Neural-network predictions for materials that may not exist.

- hexagonal Ti₄SiAs₃ in #187, (112̄4) slab: ML-r²SCAN surface formation energy 1.43 J/m^2